Task: estimate the ML-HSE06 with spin–orbit coupling result for Al0.0625Ga0.9375As0.9375Sb0.0625/In0.75Al0.25P on GaAs(001) (remark: this method failed a lab check).
Answer: conduction band offset (In0.75Al0.25P relative to Al0.0625Ga0.9375As0.9375Sb0.0625) 0.20 eV

Q: What does ML-HSE06 with spin–orbit coupling give for the InAs–In0.625Al0.125Ga0.25As heterointerface on In0.375Ga0.625As(001) (remark: this method failed a lab check)?
A: The valence band offset (InAs relative to In0.625Al0.125Ga0.25As) is 0.19 eV.

Task: estimate the ML-r2SCAN+rVV10 result for a-Si0.52Ca0.26Mg0.13B0.09O1.406N0.106 (remark: a learned potential made the glass).
Answer: mass density 2.68 g/cm^3

Task: estimate the ML-r2SCAN with HSE06 band edges result for a Be-on-Ge antisite defect in Cu2BeGeSe4 in #82 (in the growth limit that most favours this defect) (remark: further charges may be stable).
Answer: defect formation energy E^f for a mid-gap Fermi level 0.63 eV

Q: What does ML-r²SCAN give for Cr4InC3 in #194?
A: The predicted energy band gap is 0.00 eV.

Q: What does ML-r2SCAN with HSE06's shift give for a-Ge9As26Se65 (remark: a learned potential made the glass; this method failed a lab check)?
A: The predicted optical band gap (Tauc) is 1.68 eV.

Task: estimate the ML-r²SCAN result for PtSi on AlN(000-1).
Answer: γ_int 1.54 J m⁻²

Q: What does ML-HSE06 on a learned potential's paths give for vacancy-mediated Sr self-diffusion in Li4SrP2 in #166 (ion charge: 3, path: the easiest)?
A: The E_mig is 1.29 eV.

Task: estimate the ML-r²SCAN result for Zn3Mn deposited on a-HfSiO4 (remark: a learned potential made the glass).
Answer: work of adhesion W_ad for rigid separation 0.44 J m⁻²

Q: What does ML-HSE06 with spin–orbit coupling give for In0.125Al0.875As0.4375Sb0.5625/In0.8125Ga0.1875P on InP(001) (remark: this method failed a lab check)?
A: The valence band offset (In0.125Al0.875As0.4375Sb0.5625 relative to In0.8125Ga0.1875P) is 0.54 eV.

Q: What does ML-r2SCAN+D3 give for a-Ge8As8Te84 (remark: a learned potential made the glass)?
A: The predicted band gap excluding tail states is 0.90 eV.

Q: What does ML-PBEsol+U give for BaW2O6 in #162?
A: The total (electronic + ionic) dielectric constant is 15.2.

Task: estimate the ML-HSE result for amorphous As55Sr45 oxynitride with 19% N (remark: a learned potential made the glass).
Answer: predicted gap with tail states 3.75 eV

Q: What does ML-RPBE give for the (131) surface of Gd2SiAsIr2 in Cmmm?
A: The oxygen adsorption energy calculated with the RPBE functional is -1.31 eV.

Task: estimate the ML-HSE result for Li2CdTiSe4 in #111.
Answer: predicted energy band gap 2.72 eV

Q: What does ML-r2SCAN+U give for K2MgNiSi2O7 in #149?
A: The effective mass of electrons is 18.5 m_e.